Task: estimate the ML-r2SCAN result for Sr2ZrO4 (space group Pbam) (at 300 K).
Answer: 90% thermal conductivity accumulation frequency 202 cm-1

Task: estimate the ML-r2SCAN+rVV10 result for CrSbS4 (space group Cmcm).
Answer: vibrational free energy at 50 K 43.1 meV/atom

Task: estimate the ML-r2SCAN result for Sc$_2$MnNi$_2$Ga (space group P-3m1).
Answer: quasi-static Q$_{LSPR}$ (−ε$_1$/ε$_2$) at 633 nm 0.11

Task: estimate the ML-r2SCAN result for La2HfSc3Ge6Rh6 (space group Amm2).
Answer: interband contribution to ε$_2$ at 1.25 eV 22.2